{"compound": "tetragonal VNi3 (001)/hexagonal CrSi2 (10-10)", "method": "ML-r2SCAN+rVV10", "remark": "this method failed a lab check", "work of separation (WoS) [J/m²]": 4.91}